A fitted model's guesses for known or invented materials:

| crystal | symmetry | system | functional | formation energy [eV] |
|---|---|---|---|---|
| BaMgGe | Pnma, #62 | neutral Ba vacancy (VBa), at the Ba-rich extreme | ML-r²SCAN+rVV10 | 2.37 |
| Sr<sub>2</sub>Li<sub>18</sub>Nb<sub>2</sub>O<sub>19</sub> | P2<sub>1</sub>, #4 | neutral Nb vacancy (VNb), at the Nb-rich extreme | ML-DFT (r2SCAN) | 13.83 |
| Ba2CuSi2O7 | R-3m | neutral O vacancy, O-rich | ML-DFT (r2SCAN) | 4.30 |
| MgSb3Ru4(HO3)8 | R-3 | neutral O vacancy, O-rich | ML-DFT (r2SCAN) | 1.73 |
| V<sub>8</sub>C<sub>5</sub> | R-3m, #166 | neutral vanadium vacancy (Vac<sub>V</sub>), at the V-rich extreme | ML-DFT (r2SCAN) | 3.90 |
| BGSe | Pmn2<sub>1</sub>, #31 | neutral Ba vacancy (VBa), at the Ba-rich extreme | ML-DFT (r2SCAN) | 6.91 |
| TaSi<sub>15</sub>C<sub>16</sub> | Cm, #8 | neutral C vacancy (VC), at the C-rich extreme | ML-DFT (r2SCAN) | 2.25 |
| Li<sub>7</sub>Ge<sub>11</sub>O<sub>24</sub> | C2/m, #12 | neutral O vacancy (VO), at the O-rich extreme | ML-DFT (r2SCAN) | 2.72 |
| Tl<sub>2</sub>Mo<sub>4</sub>O<sub>13</sub> | P31c, #159 | neutral Mo vacancy (VMo), at the Mo-rich extreme | ML-r²SCAN+U | 10.10 |
| LiBa2Zr(PO4)3 | P63 | neutral P vacancy, P-rich | ML-DFT (r2SCAN) | 12.22 |
| Hf<sub>8</sub>Ta<sub>12</sub>C<sub>3</sub>N<sub>8</sub> | R-3m, #166 | neutral N vacancy (VN), at the N-rich extreme | ML-DFT (r2SCAN) | 3.18 |
| Hf<sub>3</sub>Mg<sub>4</sub>Si<sub>4</sub> | Immm, #71 | neutral Si vacancy (VSi), at the Si-rich extreme | ML-DFT (r2SCAN) | 1.90 |
| monocalcium aluminate | Pna2<sub>1</sub>, #33 | neutral O vacancy (VO), at the O-rich extreme | ML-DFT (r2SCAN) | 6.45 |
| Y<sub>8</sub>BSe<sub>4</sub>S<sub>3</sub> | I4<sub>1</sub>/acd, #142 | neutral Y vacancy (VY), at the Y-rich extreme | ML-DFT (r2SCAN) | 1.57 |
| NbCo<sub>3</sub>O | Pm-3m, #221 | neutral O vacancy (VO), at the O-rich extreme | ML-DFT (r2SCAN) | 2.61 |
| SrGaAlSe4 | No. 125 | neutral Se vacancy (V_Se), Se-rich limit | ML-r²SCAN+rVV10 | 3.09 |